Estimated by a model fitted to DFT

C2/c Pd<sub>5</sub>B<sub>2</sub> (201)/P4<sub>2</sub>/mnm V<sub>8</sub>N (100) interface by estimated r²SCAN+rVV10 -> W<sub>sep</sub> 4.76 J/m^2
Fm-3m MgS(100) on P4/nmm LaSF(001) by estimated r²SCAN+rVV10 -> W<sub>sep</sub> 0.35 J/m^2
I4/mmm In (001)/Cmcm BaZnOS (110) interface by estimated r²SCAN+rVV10 (remark: this method failed a lab check: work of separation) -> W<sub>sep</sub> 0.98 J/m^2
Fm-3m YSb (100)/P4/mmm NbRu (101) interface by estimated r²SCAN+rVV10 -> W<sub>sep</sub> 2.37 J/m^2
Pbcn W2C(101) on I41/amd LuPO4(100) by estimated r²SCAN+rVV10 (remark: this method failed a lab check: work of separation) -> W<sub>sep</sub> 1.5 J/m^2
Fm-3m YP (100)/P4/mmm MnGa (001) interface by estimated r²SCAN+rVV10 -> W<sub>sep</sub> 2.48 J/m^2
Pnnm PtGe<sub>2</sub> (010)/I-42d AgAlTe<sub>2</sub> (101) interface by estimated r²SCAN+rVV10 (remark: this method failed a lab check: work of separation) -> W<sub>sep</sub> 0.97 J/m^2
R3m NiS (11-20)/Pm-3m HfRu (110) interface by estimated r²SCAN+rVV10 -> W<sub>sep</sub> 3.05 J/m^2
Fm-3m GeTe (111)/I4<sub>1</sub>/amd YVO<sub>4</sub> (100) interface by estimated r²SCAN+rVV10 -> W<sub>sep</sub> 0.38 J/m^2
Ccce AuSn<sub>4</sub> (010)/Fm-3m NaBr (100) interface by estimated r²SCAN+rVV10 (remark: this method failed a lab check: work of separation) -> W<sub>sep</sub> 0.28 J/m^2
P6<sub>3</sub>/mmc Tc (10-10)/Cmcm VB (001) interface by estimated r²SCAN+rVV10 -> W<sub>sep</sub> 5.75 J/m^2
I-4 Zr<sub>3</sub>Te (100)/Pnma PtGe (001) interface by estimated r²SCAN+rVV10 -> W<sub>sep</sub> 3.14 J/m^2
Pmmn CuTe(001) on C2/m Ga4GeO8(001) by estimated r²SCAN+rVV10 (remark: this method failed a lab check: work of separation) -> W<sub>sep</sub> 0.33 J/m^2
Pm-3m Ni<sub>3</sub>Si (111)/P6<sub>3</sub>/mmc V<sub>2</sub>AlC (0001) interface by estimated r²SCAN+rVV10 -> W<sub>sep</sub> 5.45 J/m^2
Im-3m Cs (100)/P4/mmm Ba<sub>2</sub>Nb<sub>5</sub>O<sub>9</sub> (001) interface by estimated r²SCAN+rVV10 -> W<sub>sep</sub> 0.71 J/m^2
Pnma Ir<sub>3</sub>Si<sub>4</sub> (100)/Fm-3m ScAs (100) interface by estimated r²SCAN+rVV10 -> W<sub>sep</sub> 1.89 J/m^2